These notes report only estimates from a machine-learned model of what the named methods would give, not calculations or measurements. Some random noise has been added.

Modelling the H_i defect placed at the Pd₂B-on-silicon(001) interface (remark: an idealized interface) with ML-estimated r²SCAN, one finds that the best-site segregation energy (interface minus semiconductor interior) is -0.8 eV.
For the work of separation (relaxed separated slabs minus the joined interface, per unit area, with the impurity on its preferred side) for the gold(001)/silica(101) (α-cristobalite type) stack with boron at a dose of 7.3e14 cm^-2 between the layers (remark: not checked against measurements), the ML-estimated r²SCAN value is 0.10 J/m².
The table lists the ML-estimated r²SCAN relaxed work of separation (cost per unit area of detaching the film, with the impurity on the more favourable face) for an interface holding carbon at a dose of 3.9e14 cm^-2 between potassium(110) and wurtzite-type gallium nitride (10-10) (remark: not checked against measurements) as 1.0 J/m².
The binding energy (neutral defects, energy cost of separating the pair) for Al at an interstitial site complexed with Zr at an interstitial site ($\mathrm{Al_{i}}$–$\mathrm{Zr_{i}}$) in cubic Sc$_{2}$O$_{3}$ (Ia$\bar{3}$), according to ML-estimated HSE, is -0.5 eV.
For a system consisting of the Sc₃Si₅/SiGe(001) heterointerface hosting one zirconium atom in an interstitial position (remark: an idealized interface), the ML-estimated r²SCAN dopant segregation energy is about -2.4 eV.
In the ML-estimated HSE description of a nearest-neighbor Sb$_{\mathrm{Ge}}$–Zr$_{\mathrm{i}}$ pair in Ge, the binding energy of the complex (neutral defects, energy released on pairing) is about 0.78 eV.
